Estimates for ideal, clean interfaces

Task: estimate the ML-estimated r2SCAN+rVV10 result for the hexagonal Pd2Si (0001)/cubic RhSi (111) interface.
Answer: work of separation 4.1 J m-2